Approximate values from a learned model for real and hypothetical materials:

At the ML-r2SCAN+rVV10 level, a film of hexagonal cadmium sulfide (11-20) on orthorhombic tantalum(V) nitride (023) (remark: this method failed a lab check) shows a work per unit area to separate the interface into two free surfaces of 0.76 J m⁻². According to ML-r2SCAN+rVV10, a film of hexagonal zinc oxide (11-20) on monoclinic hafnium trisulfide (001) (remark: this method failed a lab check) has a work per unit area to separate the interface into two free surfaces of 0.38 J m⁻². According to ML-r2SCAN+rVV10, a film of B27-TiB(001) on indium monoselenide (0001) (P6_3/mmc) (remark: this method failed a lab check) has a work per unit area to separate the interface into two free surfaces of 1.68 J m⁻². According to ML-r2SCAN+rVV10, a film of monoclinic bismuth diselenide (100) on orthorhombic V2MoO8(010) (remark: this method failed a lab check) has a work per unit area to separate the interface into two free surfaces of 0.75 J m⁻². At the ML-r2SCAN+rVV10 level, a film of cubic yttrium dihydride (110) on tetragonal calcium peroxide (001) (remark: this method failed a lab check) shows a work per unit area to separate the interface into two free surfaces of 5.54 J m⁻². At the ML-r2SCAN+rVV10 level, Pnma MoO3(100) on Fd-3m Y2Ti2O7(110) (remark: this method failed a lab check) shows a work per unit area to separate the interface into two free surfaces of 0.40 J m⁻². According to ML-r2SCAN+rVV10, Fm-3m TaN(100) on P42/nmc ZrO2(101) (remark: this method failed a lab check) has a work per unit area to separate the interface into two free surfaces of 2.12 J m⁻². At the ML-r2SCAN+rVV10 level, a film of fcc platinum(110) on rhombohedral yttrium oxyfluoride (0001) (remark: this method failed a lab check) shows a work per unit area to separate the interface into two free surfaces of 0.62 J m⁻². According to ML-r2SCAN+rVV10, a film of orthorhombic Y3Ge4(001) on cubic hafnium nitride (100) (remark: this method failed a lab check) has a work per unit area to separate the interface into two free surfaces of 1.77 J m⁻². According to ML-r2SCAN+rVV10, P63/mmc Ti2AlC(0001) on Pmc21 ScAlN2(100) [wurtzite (11-20)] (remark: this method failed a lab check) has a work per unit area to separate the interface into two free surfaces of 3.14 J m⁻². According to ML-r2SCAN+rVV10, a film of wurtzite-derived Zn2PN3(100) on cubic tantalum nitride (100), fit 2 (remark: this method failed a lab check) has a work per unit area to separate the interface into two free surfaces of 2.06 J m⁻². At the ML-r2SCAN+rVV10 level, a film of α-B6O(0001) on X1-La2SiO5(100), fit 2 (remark: this method failed a lab check) shows a work per unit area to separate the interface into two free surfaces of 1.52 J m⁻².